These notes report only estimates from a machine-learned model of what the named methods would give, not calculations or measurements. Some random noise has been added.

For the relaxed film-substrate work of separation of the Pt(001)/Pd<sub>2</sub>Si(11-21) junction incorporating 6.6 Mn atoms per square nanometre (remark: this method has passed no lab check, and failed one on pairs that react), ML-predicted r2SCAN+rVV10 yields 3.3 J/m².
For the Al(001)/TaSi<sub>2</sub>(11-21) junction incorporating P at a dose of 8.7e14 cm^-2 (remark: not checked against measurements), the relaxed work of separation (impurity left on the energetically preferred surface) at the ML-predicted DFT (r2SCAN) level of theory is about 1.14 J/m².
Modelling Pt(111) on TiSi-terminated Ti<sub>5</sub>Si<sub>3</sub>(0001) with 6.3 atoms of C per square nanometre between them (remark: not checked against measurements) with ML-predicted DFT (r2SCAN), one finds that the work of separation (relaxed separated slabs minus the joined interface, per unit area, with the impurity on its preferred side) is 2.63 J/m².
Density functional theory with ML-predicted r2SCAN+rVV10 puts the relaxed separation work (lower of the values for leaving the impurity on the film or on the substrate) for the Cr(110)/VN(110) junction incorporating 1/4 ML of P (remark: this method has passed no lab check, and failed one on pairs that react) at about 2.0 J/m².
The ML-predicted DFT (r2SCAN) relaxed interfacial work of separation for Cu(111)/SnO<sub>2</sub>(101) with 1/4 ML of H between film and substrate (remark: not checked against measurements) is about 0.93 J/m².
Going by ML-predicted r2SCAN+rVV10, the relaxed work of separation (impurity left on the energetically preferred surface) for Au(001) on CoSi(110) with 8.6e14 H atoms per square centimetre where the two meet (remark: this method has passed no lab check, and failed one on pairs that react) should be about 1.72 J/m².
In ML-predicted DFT (r2SCAN), the relaxed work of adhesion associated with Ag(001) on BaF<sub>2</sub>(111) with O at 0.42 monolayer coverage where the two meet (remark: not checked against measurements) is about 0.3 J/m².
Property: separation energy per unit area (after relaxation, impurity kept on the side that minimizes the energy); system: the Cu(111)/B-terminated ZrB<sub>2</sub>(0001) boundary decorated with Cl at a dose of 3.3e14 cm^-2 (remark: this method has passed no lab check, and failed one on pairs that react); ML-predicted r2SCAN+rVV10 value: 2.4 J/m².
Question: For Pt(111) deposited over S at a dose of 6.3e14 cm^-2 on TiSi-terminated Ti<sub>5</sub>Si<sub>3</sub>(0001) (remark: not checked against measurements), what is the film-substrate work of separation (including relaxation, with the impurity remaining on the surface where it is more stable) in ML-predicted DFT (r2SCAN)? Answer: 1.4 J/m².
What does ML-predicted DFT (r2SCAN) give for the work of separation after relaxation of an overlayer of Sn(100) on TiSi(210) with O at an areal density of 11.7 nm^-2 at the buried interface (remark: not checked against measurements)? about 0.1 J/m².
In this work, the work of separation (relaxed separated slabs minus the joined interface, per unit area, with the impurity on its preferred side) for a layer of Cu(001) on a substrate of Mo<sub>2</sub>N(001) with B at an areal density of 14.4 nm^-2 sandwiched between them (remark: not checked against measurements) at the ML-predicted DFT (r2SCAN) level is 3.1 J/m².
Note on Sn(100) on Mo-terminated SrMoO<sub>3</sub>(001) with Mn at a coverage of 0.90 ML trapped beneath the film (remark: this method has passed no lab check, and failed one on pairs that react): relaxed separation energy per unit area with ML-predicted r2SCAN+rVV10 is about 2.8 J/m².
Within ML-predicted r2SCAN+rVV10, the relaxed work of separation (cost per unit area of detaching the film, with the impurity on the more favourable face) for an overlayer of Ag(001) on V-terminated SrVO<sub>3</sub>(001) with 9.6 atoms of S per square nanometre at the buried interface (remark: this method has passed no lab check, and failed one on pairs that react) comes to 1.0 J/m².
Note that the ML-predicted DFT (r2SCAN) relaxed separation work (lower of the values for leaving the impurity on the film or on the substrate) for Pd(111)/Ta<sub>2</sub>O<sub>5</sub>(100) with B at an areal density of 8.4 nm^-2 between film and substrate (remark: not checked against measurements) is about 0.8 J/m².
With ML-predicted r2SCAN+rVV10, the relaxed adhesion energy (work per area to split the interface, minimized over which surface keeps the impurity) for the Fe(110)/HfC(001) boundary decorated with an amount of H equivalent to 1/4 ML (remark: this method has passed no lab check, and failed one on pairs that react) is 2.83 J/m².
For Pt(001) on IrO<sub>2</sub>(100) with Cr at a coverage of 2/3 ML between them (remark: not checked against measurements), the ML-predicted DFT (r2SCAN) relaxed work of adhesion is about 2.7 J/m².
[ML-predicted r2SCAN+rVV10] The work of separation for the interface between Ca(001) and β-gallia-structured Ga<sub>2</sub>O<sub>3</sub>(100) containing an amount of S equivalent to 1.50 ML (remark: this method failed a lab check: a work of adhesion's change between two substrates) is about 0.8 J/m².
